Surrogate-model predictions:

compound  space group  theory  predicted band gap in the presence of spin-orbit coupling [eV]
CaAg2GeO4  I222  ML-hybrid DFT (HSE06)  1.3
YNi4Cu  F-43m  ML-DFT (r2SCAN)  0.0
BaCu2Te7Y4  P4mm  ML-hybrid DFT (HSE06)  0.0
Hf4O5N2  P1  ML-hybrid DFT (HSE06)  4.3
Cd3Ga2S6  R3  ML-hybrid DFT (HSE06)  2.6
IPu2Te5  Amm2  ML-hybrid DFT (HSE06)  0.0
V4AuZnGa2  R-3m  ML-DFT (r2SCAN)  0.0
Ca2CeThP4  P2/m  ML-DFT (r2SCAN)  0.6
Mg3Sn4Th2  C2/m  ML-DFT (r2SCAN)  0.0
B6Br2H2N2O2  P-1  ML-hybrid DFT (HSE06)  4.2
Ga9Rh2Y3  Immm  ML-DFT (r2SCAN)  0.0
HMnO9Ra2V2  P2_1/m  ML-r²SCAN+U  1.2
IrLaSi  I4_1md  ML-DFT (r2SCAN)  0.0
GaPt6Zn5  Immm  ML-DFT (r2SCAN)  0.0
BGa6Ir4RuSn2  C2/m  ML-DFT (r2SCAN)  0.0
Y6Bi2Te3S  C2/m  ML-r²SCAN+rVV10  0.0